We used a machine-learned model to estimate what the named method would give for every value below; these are not calculations or measurements. Some random noise has been added.

The ML-estimated DFT-HSE06 result for the interstitial trapping energy of diamond cubic silicon (Fd-3m, No. 227) containing a single Nb interstitial attached to a vacancy decorated with three Be on adjacent substitutional sites (remark: all defects neutral) is 2.29 eV.
The ML-estimated DFT-HSE06 result for the total binding energy (neutral cluster relative to all its separate neutral parts, positive if bound) of a dopant-vacancy complex of composition TeBe2V in diamond cubic Si (Fd-3m) is about 6.0 eV.
Within ML-estimated DFT-HSE06, the sequential binding energy (energy with which the preformed neutral cluster holds one further neutral interstitial) for the N4V complex in diamond cubic Si (Fd-3m) with Li at an interstitial site attached comes to 1.6 eV.
With exchange and correlation described by ML-estimated DFT-HSE06, the binding energy of the complex (neutral defects, energy cost of separating the pair) for C_{i}–Co_{i} in zincblende Si0.5Ge0.5 (an ordered alloy) is 1.8 eV.
For a hafnium–rhenium defect pair (Hf_Si–Re_Si) in zinc blende SiGe (modeled as an ordered alloy), the association energy (> 0 is attractive) for neutral defects at the ML-estimated DFT-HSE06 level of theory is 0.6 eV.
ML-estimated DFT-HSE06 | Se on Si's site next to interstitial W in diamond cubic Si (Fd-3m) | binding energy (positive if they attract) (between neutral defects) | 0.51 eV
